# Approximate values from a learned model for materials that may not exist

With ML-r2SCAN+rVV10, we obtain for non-crystalline Si-Y-Al-O-N (cation ratio Si:Y:Al = 51:30:19, N/(N+O) = 0.06) (remark: a learned potential made the glass) an elastic modulus of 98 GPa.